Surrogate-model predictions

Within estimated HSE06, a nearest-neighbor Li$_{\mathrm{i}}$–Cl$_{\mathrm{i}}$ pair in monoclinic Ga$_2$O$_3$ is found to have a binding energy (positive if they attract) (Cl_i(-1) + Li_i(+1) → Cl_i–Li_i(0)) of 0.9 eV.
Within ML-HSE06, a nearest-neighbor S$_{\mathrm{O}}$–N$_{\mathrm{O}}$ pair in monoclinic ZrO$_2$ (space group No. 14) is found to have a binding energy (positive if they attract) (Fermi level at mid-gap) of 0.47 eV.
Within ML-estimated HSE06, Ni$_{\mathrm{i}}$ migration in diamond-cubic Ge (+1 charge state) is found to have a migration barrier of 0.15 eV.
A nearest-neighbor Cu$_{\mathrm{i}}$–V$_{\mathrm{O}}$ pair in m-HfO$_2$ was studied in surrogate HSE06, where its binding energy (positive if they attract) (v_O(-1) + Cu_i(-1) → v_O–Cu_i(-2)) equals 1.42 eV.
A nearest-neighbor N$_{\mathrm{O}}$–N$_{\mathrm{O}}$ pair in α-SnO was studied in ML-estimated HSE06 (remark: shallow levels aren't counted), where its transition level above valence band (-1/-2) equals 0.41 eV.
Diffusion of arsenic-site carbon via arsenic vacancies in zinc-blende GaAs (+2 charge state) was studied in ML-HSE06, where its migration barrier equals 2.35 eV.
Within ML-estimated HSE06, a nearest-neighbor V$_{\mathrm{Ga}}$–Li$_{\mathrm{Ga}}$ pair in wurtzite GaN (remark: shallow levels aren't counted) is found to have a transition level above valence band (-1/-2) of 1.89 eV.
A nearest-neighbor Mn$_{\mathrm{i}}$–P$_{\mathrm{Ge}}$ pair in α-quartz GeO$_2$ (space group No. 152) was studied in estimated HSE06, where its binding energy (positive if they attract) (P_Ge(+1) + Mn_i(+2) → P_Ge–Mn_i(+3)) equals -1.26 eV.
Within ML-estimated r2SCAN, F$_{\mathrm{i}}$ migration in ordered zinc-blende InGaAs$_2$ (+1 charge state) is found to have a migration barrier of 0.95 eV.
Within ML-r2SCAN, Cu$_{\mathrm{i}}$ migration in bixbyite Y$_2$O$_3$ (+2 charge state) is found to have a migration barrier of 0.89 eV.
As on O's site next to I on O's site in Cu2O (space group Pn-3m) was studied in ML-HSE06 (remark: shallow levels aren't counted), where its transition level above valence band (+1/0) equals 0.59 eV.
A nearest-neighbor Pd$_{\mathrm{Si}}$–B$_{\mathrm{Si}}$ pair in diamond cubic Si (space group No. 227) was studied in ML-predicted HSE06 (remark: shallow levels aren't counted), where its transition level above valence band (+1/0) equals 0.31 eV.
A nearest-neighbor Ti$_{\mathrm{Ca}}$–Nb$_{\mathrm{Ca}}$ pair in fluorite CaF$_2$ was studied in surrogate HSE06 (remark: shallow levels aren't counted), where its transition level above valence band (+3/+2) equals 3.99 eV.
Within ML-predicted HSE06, a nearest-neighbor K$_{\mathrm{i}}$–F$_{\mathrm{O}}$ pair in low quartz (SiO$_2$) is found to have a binding energy (positive if they attract) (F_O(-1) + K_i(-1) → F_O–K_i(-2)) of 0 eV.
Within estimated HSE06, a nearest-neighbor P$_{\mathrm{O}}$–B$_{\mathrm{Mg}}$ pair in B1 MgO (remark: shallow levels aren't counted) is found to have a transition level above valence band (+6/+4) of 0.26 eV.
Within estimated HSE06, a nearest-neighbor V$_{\mathrm{Al}}$–Te$_{\mathrm{O}}$ pair in alpha-Al$_2$O$_3$ (remark: shallow levels aren't counted) is found to have a transition level above valence band (+3/+2) of 1.63 eV.
Within estimated HSE06, a nearest-neighbor F$_{\mathrm{i}}$–Te$_{\mathrm{N}}$ pair in Si$_2$N$_2$O (space group No. 36) (remark: shallow levels aren't counted) is found to have a transition level above valence band (0/-2) of 5.1 eV.
Within estimated r2SCAN, diffusion of carbon-site nickel via carbon vacancies in rock-salt TiC is found to have a migration barrier of 4.74 eV.
Within estimated HSE06, a nearest-neighbor O$_{\mathrm{i}}$–Zn$_{\mathrm{C}}$ pair in 4H-SiC (remark: shallow levels aren't counted) is found to have a transition level above valence band (-1/-2) of 2.39 eV.
Within ML-HSE06, a nearest-neighbor Cr$_{\mathrm{i}}$–As$_{\mathrm{Si}}$ pair in β-Si$_3$N$_4$ is found to have a binding energy (positive if they attract) (As_Si(+1) + Cr_i(0) → As_Si–Cr_i(+1)) of 1.04 eV.
Within ML-estimated HSE06, Pt$_{\mathrm{i}}$ migration in zinc-blende ZnTe (+2 charge state) is found to have a migration barrier of 0.84 eV.
A nearest-neighbor K$_{\mathrm{i}}$–C$_{\mathrm{Al}}$ pair in wurtzite AlN was studied in ML-estimated HSE06 (remark: shallow levels aren't counted), where its transition level above valence band (0/-1) equals 4.36 eV.
Mg on In's site next to interstitial C in zinc-blende InP (space group F-43m) was studied in ML-predicted HSE06 (remark: shallow levels aren't counted), where its transition level below conduction band (0/-1) equals 0.35 eV.
Mg on C's site next to Sb on C's site in C (space group Fd-3m) was studied in estimated HSE06, where its binding energy (positive if they attract) (Mg_C(-2) + Sb_C(+1) → Mg_C–Sb_C(-1)) equals 2.48 eV.
Within ML-estimated r2SCAN, diffusion of selenium-site arsenic via selenium vacancies in zinc-blende ZnSe (+3 charge state) is found to have a migration barrier of 1.47 eV.
Within ML-predicted HSE06, a nearest-neighbor Ga$_{\mathrm{B}}$–Be$_{\mathrm{B}}$ pair in BN (space group No. 216) is found to have a binding energy (positive if they attract) (Be_B(-1) + Ga_B(0) + h⁺ → Be_B–Ga_B(0)) of 0.26 eV.
Within surrogate HSE06, a nearest-neighbor S$_{\mathrm{O}}$–Li$_{\mathrm{Ti}}$ pair in tetragonal SrTiO$_3$ (space group No. 140) (remark: shallow levels aren't counted) is found to have a transition level above valence band (+5/+3) of 1.13 eV.
Ag on Cd's site next to interstitial Co in zinc-blende CdTe (space group F-43m) was studied in ML-predicted HSE06, where its binding energy (positive if they attract) (Ag_Cd(-1) + Co_i(+1) → Ag_Cd–Co_i(0)) equals 0.45 eV.
Within ML-predicted HSE06, a nearest-neighbor V$_{\mathrm{Sn}}$–Cu$_{\mathrm{Sn}}$ pair in cassiterite (SnO$_2$) (remark: shallow levels aren't counted) is found to have a transition level above valence band (0/-1) of 1.06 eV.
Within ML-predicted HSE06, a nearest-neighbor Cr$_{\mathrm{i}}$–V$_{\mathrm{In}}$ pair in cubic In$_2$O$_3$ (remark: shallow levels aren't counted) is found to have a transition level below conduction band (+3/+1) of 1.94 eV.
Within surrogate HSE06, Ge on Zn's site next to W on Zn's site in InGaZnO4 (space group P2/m) (an ordered alloy) is found to have a binding energy (positive if they attract) (Ge_Zn(+2) + W_Zn(+1) → Ge_Zn–W_Zn(+3)) of -0.62 eV.
Within ML-predicted HSE06, Mo on B's site next to Si on As's site in cubic BAs (space group F-43m) is found to have a binding energy (positive if they attract) (Fermi level at the valence band's top) of 1.78 eV.